Estimates, from a fitted model

Columns: ML-estimated fundamental band gap [eV]; ML-estimated volume per atom [Å³ per atom]; ML-estimated melting temperature T_m [K]; ML-estimated bulk modulus [GPa]
Mn₅Al₂P₄S₂O₁₆, 4.7 13.61 1400 83
Cd(TaO₃)₂, 3.9 12.14 2000 183
BaIn₂ZnS₅, 2.8 24.4 1300 44.5
K₁.₉₂Cs₀.₀₈CuF₄, 3.4 15.89 970 38.2
Ce₄MnSb₂S₁₀, 1.5 23.2 1500 59
FeGa₂.₈Al₀.₂, 0.40 15.86 1000 100
V₃S₈, 0.9 17.97 1100 42.9
NaCaTmSe3, 3.2 25.2 1600 44.4
EuZr₀.₉₆Hf₀.₀₄S₃, 1.1 22.3 1700 74
EuScCuO₃, 2.2 13.51 1800 115
Mg0.62Cu0.38O, 1.8 9.62 1800 138
Rb0.97As0.03Tb2CuSe4, 1.5 26.2 1500 48.3
CsTi₆PIr₂O₁₁, 1.0 13.00 1800 153
BaSeF, 2.1 24.5 1300 43.0
TiO₁.₈Br₀.₂, 2.5 12.77 1800 107
CuPbS0.3SbSe2.7, 0.9 25.3 820 32.5
SeN0.05O1.95, 3.8 14.82 610 30.3
Mn₂Tl₂Se₀.₀₂S₆.₉₈, 1.7 23.0 910 31.2
RbYZnS₃, 3.3 25.4 1500 33.8
Sn7Ag4Se16, 0.77 25.4 940 51
Ir₀.₆₇S₁.₉₇Se₀.₀₃, 1.6 16.65 1400 122
AlH₆V₃Se₁₂, 1.2 20.6 650 17.8
Ca0.3Cu0.7F2, 4.2 12.42 1200 64
Tl₄Te₃In, 0.45 31.7 840 24.0
Ba18SrEr2S7Se15, 2.9 32.3 1800 44.5
KLaTa2O7, 3.9 14.63 1900 88
Ba₂Si₃P₄O₁₈, 7.9 12.28 1500 83
tricalcium diarsenide, 1.6 28.2 1800 44.5
Al₀.₉₈In₀.₀₂N, 5.8 10.53 2600 207
NaKGe4O9, 4.7 13.12 1400 78
Cs₃AlN₂, 1.6 27.3 840 24.6
Hg₀.₈₂Cd₀.₁₈Se, 0.53 28.2 1000 53